Surrogate-model predictions

* trigonal BaMg2P2(0001) with a fluorite-type DyH2(111) overlayer: ML-estimated r²SCAN+rVV10 (remark: this method failed a lab check: work of separation) ideal work of separation (W_sep) 0.94 J/m²
* cubic MgTe2(110) with a cubic GaAs(110) overlayer: ML-estimated r²SCAN+rVV10 ideal work of separation (W_sep) 0.77 J/m²
* monoclinic TaSb2(10-1) with a hexagonal Sc5Si3(10-10) overlayer: ML-estimated r²SCAN+rVV10 ideal work of separation (W_sep) 1.96 J/m²
* cubic RuAl(100) with a cubic LaRu2(100) overlayer: ML-estimated r²SCAN+rVV10 ideal work of separation (W_sep) 4.93 J/m²
* cubic LaMg2(111) with a CuAu-I-type MnPt(110) overlayer: ML-estimated r²SCAN+rVV10 ideal work of separation (W_sep) 2.88 J/m²
* tetragonal FeNi(101) with a face-centered cubic Pt(111) overlayer: ML-estimated r²SCAN+rVV10 ideal work of separation (W_sep) 4.85 J/m²
* SiC(111)A (F-43m) with a hexagonal AlB2(0001) overlayer: ML-estimated r²SCAN+rVV10 (remark: this method failed a lab check: work of separation) ideal work of separation (W_sep) 4.46 J/m²
* tetragonal Ir3Si(110) with an α-W(111) overlayer: ML-estimated r²SCAN+rVV10 ideal work of separation (W_sep) 6.34 J/m²
* monoclinic ScNbO4(010) with a hexagonal Pt2Ge(10-10) overlayer: ML-estimated r²SCAN+rVV10 (remark: this method failed a lab check: work of separation) ideal work of separation (W_sep) 0.86 J/m²
* I41/amd Mo2N(100) on Fm-3m Ag(110): ML-estimated r²SCAN+rVV10 ideal work of separation (W_sep) 2.28 J/m²
* cubic AuZn(110) with a tetragonal Hf5Te4(110) overlayer: ML-estimated r²SCAN+rVV10 ideal work of separation (W_sep) 1.4 J/m²
* cubic V3Si(100) with an orthorhombic IrSi(101) overlayer: ML-estimated r²SCAN+rVV10 ideal work of separation (W_sep) 4.46 J/m²
* orthorhombic KCuO2(110) with a hexagonal MoC(10-11) overlayer: ML-estimated r²SCAN+rVV10 (remark: this method failed a lab check: work of separation) ideal work of separation (W_sep) 2.49 J/m²
* orthorhombic HfSi(210) with a B2 YbIn(100) overlayer: ML-estimated r²SCAN+rVV10 ideal work of separation (W_sep) 2.05 J/m²
* Pb(001) on WO3(001) (monoclinic tungsten trioxide structure): ML-estimated r²SCAN+rVV10 (remark: this method failed a lab check: a work of adhesion's change between two substrates) separation work 0.58 J/m²
* Fm-3m Rh(100) on Fm-3m YB12(100): ML-estimated r²SCAN+rVV10 ideal work of separation (W_sep) 5.85 J/m²
* I23 Bi12SiO20(110) on R-3 BaSnF6(01-12): ML-estimated r²SCAN+rVV10 ideal work of separation (W_sep) 0.51 J/m²
* orthorhombic ZrPtGe(100) with a tetragonal Zr3Te(110) overlayer: ML-estimated r²SCAN+rVV10 ideal work of separation (W_sep) 4.05 J/m²
* WC-type ZrTe(10-10) with a tetragonal TiAl3(001) overlayer: ML-estimated r²SCAN+rVV10 ideal work of separation (W_sep) 1.92 J/m²
* rhombohedral LiRhO2(10-14) with a hexagonal PtSb(10-11) overlayer: ML-estimated r²SCAN+rVV10 (remark: this method failed a lab check: work of separation) ideal work of separation (W_sep) 1.54 J/m²
* hexagonal Pd2Ge(10-10) with a cubic TmAu(110) overlayer: ML-estimated r²SCAN+rVV10 ideal work of separation (W_sep) 3.02 J/m²
* trigonal CaSb2O6(11-20) with a cubic BN(111)B overlayer: ML-estimated r²SCAN+rVV10 ideal work of separation (W_sep) 2.79 J/m²
* cubic Pd3Sn(111) with a hexagonal Dy(0001) overlayer: ML-estimated r²SCAN+rVV10 ideal work of separation (W_sep) 3.21 J/m²
* R-3m LiPb(11-20) on I-42d CuInSe2(110): ML-estimated r²SCAN+rVV10 (remark: this method failed a lab check: work of separation) ideal work of separation (W_sep) 0.71 J/m²